# ML estimates (not calculations)

an ML model of a learned potential gives a-As12Sb18Te23S47 (at.%) a mass density (ρ) of 4.28 g cm⁻³.

ML-r2SCAN+rVV10 with HSE06 band edges gives BiCuS2(001) deposited on SnF4(001) a valence band offset (BiCuS2 relative to SnF4) of 4.93 eV.

ML-HSE06 gives the (10-1) face of X1-yttrium orthosilicate (from the bulk band edges) a VBM depth below vacuum of 7.66 eV.

ML-r2SCAN predicts that amorphous W81Fe11Hf4B4 alloy (at.%) (remark: a learned potential made the glass) has a mass density (ρ) of 16.65 g cm⁻³.

ML-r2SCAN gives Co2Ni6Pt [C2/m] a Drude plasma energy ħΩ_p of 5.57 eV.

ML-r2SCAN+U and HSE06 predicts that FrAlMo2O8 [P-3] has a high-frequency dielectric constant ε∞ of 2.83.

ML-HSE06 + spin-orbit coupling gives the AlP0.3125As0.6875/Al0.8125Ga0.1875As0.9375P0.0625 heterojunction, pseudomorphic on GaAs(110) (remark: this method failed a lab check) a valence band offset (AlAs0.6875P0.3125 relative to Al0.8125Ga0.1875As0.9375P0.0625) of -0.19 eV.

ML-r2SCAN gives RbRaYWO6 [C2] a high-frequency dielectric constant ε∞ (r2SCAN) of 4.28.

ML-RPBE predicts that the (010) face of Ga2AlSbTe6 [Cm] has a DFT-RPBE adsorption energy E_ads of H of 0.32 eV.

ML-DD-RSH-CAM gives Se_Ag in silver chromium diselenide (AgCrSe2) [P63/mmc] (remark: further charges may be stable) a trap level Et − Ev (+1/0) of 0.52 eV.

ML-r2SCAN gives the (01-11) face of V3Sn3Pd2Ru4 [P-3m1] a workfunction of 4.33 eV.

ML-r2SCAN gives Zn2Al5 [C2/c] a direction-averaged coefficient of linear thermal expansion (CLTE) at 300 K of 19.1 10⁻⁶/K.